- a-La0.86Y0.08B0.06O0.75N0.5: ML-r2SCAN+rVV10 (remark: a learned potential made the glass) formation energy per atom -2.67 eV/atom
- amorphous Al28In5S50Se17: ML-r2SCAN+rVV10 (remark: a learned potential made the glass) formation energy per atom -0.90 eV/atom
- amorphous 48.3TiO2·39.3ZrO2·12.4B2O3: ML-r2SCAN+rVV10 (remark: a learned potential made the glass) formation energy per atom -3.26 eV/atom
- amorphous 58SnO2·27SiO2·15WO3: ML-r2SCAN+rVV10 (remark: a learned potential made the glass) formation energy per atom -2.09 eV/atom
- a-Ge68Te22S10: ML-r2SCAN+rVV10 (remark: a learned potential made the glass) formation energy per atom 0.09 eV/atom
- amorphous 51CaO·34SiO2·15ZnO: ML-r2SCAN+rVV10 (remark: a learned potential made the glass) formation energy per atom -3.02 eV/atom
- amorphous 39ZrO2·33HfO2·28GeO2: ML-r2SCAN+rVV10 (remark: a learned potential made the glass) formation energy per atom -3.14 eV/atom
- amorphous Si50In27Al23 oxide: ML-r2SCAN+rVV10 (remark: a learned potential made the glass) formation energy per atom -2.69 eV/atom
- amorphous Pb43Ni25P17B15: ML-r²SCAN (remark: a learned potential made the glass) formation energy per atom -0.01 eV/atom
- amorphous Co72Si23Ti5 oxide: ML-r2SCAN+rVV10 (remark: a learned potential made the glass) formation energy per atom -2.13 eV/atom
- amorphous 82BaO·18SiO2: ML-r2SCAN+rVV10 (remark: a learned potential made the glass) formation energy per atom -3.03 eV/atom
- amorphous Ge15Sb8Se77: ML-r2SCAN+rVV10 (remark: a learned potential made the glass) formation energy per atom -0.09 eV/atom
- amorphous Ca55La29Ti16: ML-r²SCAN (remark: a learned potential made the glass) formation energy per atom 0.18 eV/atom
- amorphous 74.2HfO2·20.1Lu2O3·5.7Ta2O5: ML-r2SCAN+rVV10 (remark: a learned potential made the glass) formation energy per atom -3.69 eV/atom
- amorphous Mg59P30La11 oxide: ML-r2SCAN+rVV10 (remark: a learned potential made the glass) formation energy per atom -3.00 eV/atom
- a-W0.67Al0.33O1.496N0.672: ML-r2SCAN+rVV10 (remark: a learned potential made the glass) formation energy per atom -1.97 eV/atom